Output of a DFT surrogate for known or invented materials (not first-principles results)

When Sr$_{2}$CoO$_{3}$F (space group P4/nmm) is calculated with ML-r2SCAN+U, the elastic constant (C44) is 50 GPa.
We ran ML-DFT (r2SCAN) on MoIrZn$_{2}$ (space group P4mm) and found that its elastic constant (C44) is 117 GPa.
When Sr$_{2}$MgTiO$_{5}$ (space group Ima2) is calculated with ML-r2SCAN+U, the elastic constant (C44) is 69 GPa.
When MgPt$_{4}$Sb$_{3}$ (space group I4/mmm) is calculated with ML-DFT (r2SCAN), the elastic constant (C44) is 18 GPa.
When Ac$_{3}$CrN$_{5}$ (space group I4/mcm) is calculated with ML-DFT (r2SCAN), the elastic constant (C44) is 66 GPa.
When Zr$_{9}$ScZn$_{15}$Ni$_{12}$ (space group P$\bar{6}$2m) is calculated with ML-DFT (r2SCAN), the elastic constant (C44) is 64 GPa.
We ran ML-DFT (r2SCAN) on Mn$_{2}$Au$_{8}$In (space group C2/m) and found that its elastic constant (C44) is 39 GPa.
We ran ML-DFT (r2SCAN) on Sr5Ga2 (space group C2/c) and found that its elastic constant (C44) is 11 GPa.